Machine-learning estimates, not calculations

crystal, space group, system, method, remark, result
diamond-cubic Ge, Fd-3m, Te on Ge's site next to interstitial Co, ML-predicted hybrid DFT (HSE06), shallow levels aren't counted, triple donor level (2+/3+) above Ev 0.45 eV
tetragonal strontium titanium oxide, I4/mcm, Ta(Sr)–Na(Ti) pair, estimated hybrid DFT (HSE06), shallow levels aren't counted, transition level (0/2+) above Ev 0.93 eV
β-silicon nitride, -, Y(Si)–B(Si) pair, ML-estimated hybrid DFT (HSE06), shallow levels aren't counted, double acceptor level (2−/−) above Ev 2.04 eV
anatase titania, -, Ti(O)–Cu(Ti) pair, ML-predicted hybrid DFT (HSE06), shallow levels aren't counted, transition level (3+/5+) above Ev 1.36 eV
cadmium telluride (CdTe), -, Na(Cd)–C(Te) pair, ML-estimated hybrid DFT (HSE06), shallow levels aren't counted, transition level (3−/−) above Ev 0.96 eV
rutile SnO2, P42/mnm, Hf on Sn's site next to Si on O's site, estimated hybrid DFT (HSE06), shallow levels aren't counted, acceptor level (−/0) above Ev 2.59 eV
baddeleyite-type hafnium dioxide, -, Hf(i)–Lu(Hf) pair, estimated hybrid DFT (HSE06), shallow levels aren't counted, triple donor level (2+/3+) above Ev 3.68 eV
4H-SiC, P63mc, Be on Si's site next to interstitial Cu, surrogate hybrid DFT (HSE06), shallow levels aren't counted, acceptor level (−/0) above Ev 0.54 eV
ZrSiO4, I41/amd, Fe on Zr's site next to interstitial Mn, ML-predicted hybrid DFT (HSE06), shallow levels aren't counted, double acceptor level (2−/−) above Ev 5.29 eV
aluminum nitride (AlN), -, Ni(i)–S(N) pair, ML-predicted hybrid DFT (HSE06), shallow levels aren't counted, double donor level (+/2+) above Ev 1.84 eV
IGZO (InGaZnO4), P2/m, "N(O)–Ba(Zn) pair, an ordered alloy", ML-estimated hybrid DFT (HSE06), shallow levels aren't counted, transition level (0/2+) above Ev 1.28 eV
tungstenite (tungsten disulphide), P6_3/mmc, Cr(i)–B(W) pair, surrogate hybrid DFT (HSE06), shallow levels aren't counted, acceptor level (−/0) above Ev 0.21 eV
argutite (germanium oxide), -, C(i)–Vac(O) pair, surrogate hybrid DFT (HSE06), shallow levels aren't counted, double donor level (+/2+) above Ev 2.29 eV
cubic boron nitride, -, W(B)–As(B) pair, ML-hybrid DFT (HSE06), shallow levels aren't counted, acceptor level (−/0) above Ev 4.84 eV
HfSiO4, I41/amd, Ge on Si's site next to interstitial Mn, ML-estimated hybrid DFT (HSE06), shallow levels aren't counted, acceptor level (−/0) above Ev 5.4 eV
gallium(III) arsenide (GaAs), -, Li(i)–Li(i) pair, ML-hybrid DFT (HSE06), shallow levels aren't counted, transition level (0/2+) above Ev 1.26 eV
β-gallia, -, In(Ga)–As(O) pair, surrogate hybrid DFT (HSE06), shallow levels aren't counted, transition level (3+/5+) above Ev 0.97 eV
cubic diamond (carbon), -, Li(i)–Mg(C) pair, estimated hybrid DFT (HSE06), shallow levels aren't counted, donor level (0/+) above Ev 1.39 eV
2H-molybdenum(IV) sulfide, P6_3/mmc, Li(i)–H(i) pair, ML-estimated hybrid DFT (HSE06), shallow levels aren't counted, transition level (0/2+) above Ev 0.44 eV
alpha-quartz silicon dioxide, P3_221, F(i)–Se(O) pair, ML-estimated hybrid DFT (HSE06), shallow levels aren't counted, double donor level (+/2+) above Ev 0.36 eV
monoclinic ZrO2, P21/c, In on Zr's site next to interstitial Li, ML-predicted hybrid DFT (HSE06), shallow levels aren't counted, donor level (0/+) above Ev 0.38 eV
sapphire (aluminium oxide), -, W(Al)–Li(Al) pair, ML-predicted hybrid DFT (HSE06), shallow levels aren't counted, acceptor level (−/0) above Ev 4.33 eV
ordered Hf0.5Zr0.5O2, Pc, "Ta(Zr)–Li(Zr) pair, an ordered alloy", surrogate hybrid DFT (HSE06), shallow levels aren't counted, transition level (2−/0) above Ev 1.5 eV
wurtzite ZnO, P63mc, C on O's site next to Zr on Zn's site, ML-hybrid DFT (HSE06), shallow levels aren't counted, double donor level (+/2+) above Ev 0.73 eV